Estimates for ideal, clean interfaces

| Compound | Method | Remark | Ideal work of separation [J/m²] |
|---|---|---|---|
| rhombohedral Sb(0001) on top of cubic Co$_{2}$MnSi(111) | ML-r2SCAN+rVV10 | - | 2.25 |
| MgO(110) with a Mg(0001) overlayer | ML-r2SCAN+rVV10 | this method failed a lab check: a work of adhesion's change between two substrates | 1.49 |
| orthorhombic Fe$_{3}$Al$_{2}$Si$_{4}$(010) on top of wurtzite CuI(10-10) | ML-r2SCAN+rVV10 | this method failed a lab check: work of separation | 1.34 |
| AlPO$_{4}$(10−12) with a Pt(001) overlayer | ML-r2SCAN+rVV10 | this method failed a lab check: a work of adhesion's change between two substrates | 0.69 |
| orthorhombic Pb$_{3}$O$_{4}$(110) on top of cubic Ge(111) | ML-r2SCAN+rVV10 | - | 1.06 |
| P42/mnm RuO2(110) on Pbcn MgTe2O5(110) | ML-r2SCAN+rVV10 | this method failed a lab check: work of separation | 0.75 |
| Ir(111) on MoSi2(001) (molybdenum disilicide structure) | ML-r2SCAN+rVV10 | this method has passed no lab check, and failed one on pairs that react | 4.83 |
| P63mc MoN(11-20) on P63/mmc MoS2(0001) | ML-r2SCAN+rVV10 | this method failed a lab check: work of separation | 1.4 |
| orthorhombic Pd$_{7}$Se$_{4}$(010) on top of cubic Ir(111) | ML-r2SCAN+rVV10 | - | 2.77 |
| tetragonal TaAs(101) on top of cubic TaN(100) | ML-r2SCAN+rVV10 | - | 2.31 |
| cubic LaPd$_{3}$(111) on top of cubic CuI(110) | ML-r2SCAN+rVV10 | this method failed a lab check: work of separation | 1.26 |
| TiSi2-type RuAl$_{2}$(001) on top of β-PbF$_{2}$(111) | ML-r2SCAN+rVV10 | - | 0.93 |
| baddeleyite-type ZrO$_{2}$(001) with a Ca(111) overlayer | ML-r2SCAN+rVV10 | this method failed a lab check: a work of adhesion's change between two substrates | 1.7 |
| monoclinic Sr$_{2}$B$_{2}$O$_{5}$(001) on top of monoclinic HfSe$_{3}$(001) | ML-r2SCAN+rVV10 | - | 0.35 |
| tetragonal CuInSe$_{2}$(101) on top of hexagonal SrIn$_{2}$P$_{2}$(0001) | ML-r2SCAN+rVV10 | - | 1.29 |
| ZnWO$_{4}$(010) with a Ce(111) overlayer | ML-r2SCAN+rVV10 | this method failed a lab check: a work of adhesion's change between two substrates | 2.04 |